- double perovskite Sr2DyNbO6, Mg substitutional on Dy, Δμ at the growth limit of lowest defect ΔH_f: ML-r2SCAN with HSE06 band edges (remark: further charges may be stable) ΔH_f (E_F = E_VBM + E_g/2) -0.07 eV
- Y2VGaCo9 in R-3m: ML-r2SCAN formation energy -0.11 eV per atom
- AlO(101) slab in Pmmn, from the bulk band edges: ML-HSE06 valence band maximum below the vacuum level 5.24 eV
- K3AlAs2 in P-1, Se substitutional on Al: ML-HSE06 (remark: further charges may be stable) (0/1+) donor level above the valence band 0.49 eV
- KBrCl4 in C2/c: ML-HSE06 estimated energy gap 3.58 eV
- Cu2CdGeSe2S2 in C2, Ga on Ge's site: an ML model of the study of a defect (r2SCAN, against HSE06's band edges) (remark: further charges may be stable) formation energy of the defect with the Fermi level at mid-gap, under growth conditions that favour it 0.47 eV
- tetragonal K2HgO2(001)/silica(100) (I-42d) stack: ML-r2SCAN+rVV10 (remark: this method failed a lab check) work of separation per unit area 0.57 J m-2
- R-3 MnTiO3(0001) on I4/mmm K2HgO2(101): ML-r2SCAN+rVV10 (remark: this method failed a lab check) work of separation per unit area 1.13 J m-2
- MgHfN2(100) slab in I4_1/amd: ML-r2SCAN valence band maximum below the vacuum level 4.14 eV
- Cu3AuSi6 in R-3m, Au–Si exchange defect, charge: 0: ML-r2SCAN total energy change on exchanging the positions of two nearby atoms 0.91 eV
- KLa2NbO6 in C2/m, calculated at 300 K: ML-r2SCAN lattice thermal conductivity without isotope scattering 3.9 W/m·K
- Nb2PtB2(031) slab in Pnnm: ML-r2SCAN WF 4.52 eV
- NiAlSi2I4 in I-42m: ML-r2SCAN K_0 14.0 GPa
- ScNbO4 in P2/c: ML-r2SCAN+rVV10 K_0 187 GPa
- SrTiO3(221) slab in Pm-3m: ML-r2SCAN valence band maximum below the vacuum level 6.29 eV
- Ni6GeTe15As2 in P-3m1: ML-r2SCAN+rVV10 formation energy -0.15 eV per atom